Approximate values: calculated results with some random noise added.

Turning to F in an interfacial interstitial site of the Si0.75Ge0.25/Si(001) heterostructure (1.69×10¹⁴ cm⁻²) (remark: the alloy is an ordered stand-in), the approximate r2SCAN energy relative to the main interface site (as an interstitial, in the interface) amounts to 0.0 eV.
Our approximate HSE06 estimate of the energy relative to the main interface site (in place of Ge, in the interior of Ge) for P substituting for Ge or Si at the interface of Ge grown on Si0.25Ge0.75(001) (1.59×10¹⁴ cm⁻²) (remark: the alloy is an ordered stand-in) is about 0.14 eV.
Result for aluminum substituted for germanium or silicon at the interface of Ge grown on Si(001) (1.69×10¹⁴ cm⁻²), approximate HSE06 level, energy relative to the main interface site (in place of Ge, in the second atomic layer of Ge): -0.04 eV.
Approximate HSE06 | Li as an interstitial at the interface of Si0.5Ge0.5 on Ge(001) (1.55×10¹⁴ per cm²) (remark: the alloy is an ordered stand-in) | energy relative to the main interface site (as an interstitial, in the interface) | about -0.03 eV
For H_i at the Ge/Si0.25Ge0.75(001) heterointerface (1.59×10¹⁴ cm⁻²) (remark: the alloy is an ordered stand-in), the energy relative to the main interface site (as an interstitial, in the interior of Ge) at the approximate HSE06 level of theory is about 0.07 eV.
Next is Be in place of Ge or Si at the interface of Si0.5Ge0.5 on Si(001) (1.69×10¹⁴ per cm²) (remark: the alloy is an ordered stand-in), where approximate r2SCAN puts the energy relative to the main interface site (in place of Si, in the second atomic layer of Si0.5Ge0.5) at 0.0 eV.
In the case of substitutional C on Ge or Si sites at the Si0.5Ge0.5/Ge(001) interface (1.55×10¹⁴ cm⁻²) (remark: the alloy is an ordered stand-in), the energy relative to the main interface site (in place of Ge, in the second atomic layer of Si0.5Ge0.5) from approximate HSE06 is about 0.0 eV.
Turning to Cd replacing Al or Ga at the interface of Al0.25Ga0.75As grown on GaAs(001) (1.56×10¹⁴ cm⁻²), the approximate r2SCAN energy relative to the main interface site (in place of Ga, in the interior of Al0.25Ga0.75As) amounts to about 0.01 eV.
If you need the energy relative to the main interface site (in place of Ge, in the interior of Ge) for thallium substituted for germanium or silicon at the interface of Ge grown on Si(110) (1.59×10¹⁴ cm⁻²), approximate r2SCAN gives 0.0 eV.
The approximate r2SCAN value of the energy relative to the main interface site (in place of Sb, in the seventh atomic layer of GaSb) for InAs on (001) GaSb with C substitution for Sb at the interface (1.33×10¹⁴ cm⁻²) is about 0.1 eV.
Density functional theory with approximate r2SCAN puts the energy relative to the main interface site (in place of Si, in the interior of Si) for N in place of Ge or Si at the interface of Si0.75Ge0.25 on Si(110) (1.19×10¹⁴ per cm²) (remark: another sort of site lies lower; the alloy is an ordered stand-in) at 0.2 eV.
System: Al0.25Ga0.75As on (001) GaAs with C substitution for As at the interface (1.56×10¹⁴ cm⁻²); functional: approximate r2SCAN; energy relative to the main interface site (in place of As, in the interior of GaAs): about 0.1 eV.
